Surrogate-model predictions

When zinc diselenide (110) on a tetragonal zirconia(100) substrate is calculated with ML-estimated r2SCAN+rVV10, the work of separation is 0.66 J/m².

When Hf5Ge3(10-10) on a Zr3Te(100) substrate is calculated with ML-estimated r2SCAN+rVV10, the work of separation is 3.17 J/m².

When cubic zirconia(111) on a cubic carbon(110) substrate is calculated with ML-estimated r2SCAN+rVV10, the work of separation is 1.49 J/m².

We ran ML-estimated r2SCAN+rVV10 on lead zirconate (001) on a gallium antimonide (100) substrate and found that its work of separation is 1.09 J/m².

We ran ML-estimated r2SCAN+rVV10 on molybdenum disilicide (110) on a tetraindium triselenide (100) substrate (remark: this method failed a lab check: work of separation) and found that its work of separation is 1.38 J/m².

We ran ML-estimated r2SCAN+rVV10 on BaAg5(10-10) on a trititanium aluminide (10-10) substrate and found that its work of separation is 2.84 J/m².

When zirconium dihydride (112) on a gold(110) substrate is calculated with ML-estimated r2SCAN+rVV10, the work of separation is 2.59 J/m².

We ran ML-estimated r2SCAN+rVV10 on niobium(110) on a V3B4(112) substrate and found that its work of separation is 5.2 J/m².